- La₃Te₄Cl (space group P4/mmm): ML-HSE06 estimated band gap 0.3 eV
- MnH₆C₂P₂O₆ (space group P-1): ML-HSE06 estimated band gap 5.9 eV
- Ca₆ZrSe₈ (space group Fm-3m): ML-HSE06 estimated band gap 2.6 eV
- NaAgI₂ (space group R-3m): ML-DD-r2SCANH with spin-orbit coupling estimated band gap 4.0 eV
- Ac3ThRe6O24 (space group P-1): ML-HSE06 estimated band gap 1.4 eV
- ScAl₃ZnHg₃P₄O₂₀ (space group P-1): ML-HSE06 estimated band gap 4.0 eV
- Sr₃P₆O₆N₈ (space group Cm): ML-HSE06 estimated band gap 5.9 eV
- MnInZrF₇ (space group Cmcm): ML-HSE06 estimated band gap 5.0 eV
- K₃CaCr₂O₈H (space group P-1): ML-HSE06 estimated band gap 3.5 eV
- Ag₄(SSe₄)Te (space group P2₁3): ML-HSE06 estimated band gap 1.2 eV
- Ga₄Sb₃As (space group P-43m): ML-HSE06+D3 estimated band gap 0.5 eV
- CsFe₂(AsO₄)(SO₄)₂ (space group P-1): ML-HSE06 estimated band gap 3.7 eV